Properties predicted by machine learning for known or invented materials (not calculations)

Calculations on the Ti₃Pd/a-Al₂O₃ interface, with 7 interfacial O atoms per nm² with ML-r2SCAN (remark: a learned potential made the glass; this method failed a lab check) yield an EWF of 3.81 eV.
With ML-r2SCAN, we obtain for a neutral v_Au center in AuMg₂Tl intermetallic (Fm3̄m) (Au-rich) a defect formation energy of 0.79 eV.
With ML-HSE06, we obtain for a v_Li center in lithium molybdenum oxide Li₂Mo₂O₇ (P1̄) (remark: further charges may be stable) a (0/−1) acceptor level above the valence band of 1.14 eV.
With ML-r2SCAN, we obtain for AgGeGaO4 (Imma) an estimated Eg of 1.14 eV.
Calculations on Rb₃Sc(AsO₄)₂ (P3̄m1) with ML-G0W0 with spin-orbit coupling yield an estimated Eg of 7.11 eV.
With ML-r2SCAN with HSE06's shift, we obtain for amorphous indium silicon oxynitride (In₀.₅₂Si₀.₄₈O₀.₇₄₇N₀.₆₆₂) (remark: a learned potential made the glass; this method failed a lab check) an estimated optical gap E_opt from Tauc extrapolation of 2.80 eV.
Calculations on PdSi on GaAs(001) with ML-r2SCAN yield an interface energy of 0.81 J/m².
With ML-r2SCAN with hybrid band edges, we obtain for the a-Pr₀.₈Al₀.₂O₁.₂₉N₀.₁₄/4H-SiC interface (remark: a learned potential made the glass; this method failed a lab check; 4f levels left out) a conduction band step from 4H-SiC to Pr₀.₈Al₀.₂O₁.₂₉N₀.₁₄ of 0.21 eV.
Calculations on ordered Mg₀.₈Zn₀.₂O (I4/m) with ML-r2SCAN (remark: without LO-TO splitting) yield a highest-frequency Γ mode without LO–TO splitting of 566 cm^-1.
With ML-r2SCAN, we obtain for Pb and Fe on each other's sites in BePbFe2 (R-3m) (charge: 0) an energy required to interchange two atoms on nearby lattice sites of 1.80 eV.
Calculations on the AgMg(110)/Hf-ended SrHfO₃(010) interface with ML-r2SCAN+rVV10 with HSE06 band edges yield an electron Schottky barrier of 1.77 eV.
Calculations on amorphous As₀.₃₁Se₀.₂₆Sb₀.₂₅Ga₀.₁₈ with ML-r2SCAN+rVV10 (remark: a learned potential made the glass) yield a formation energy E_f of -0.15 eV/atom.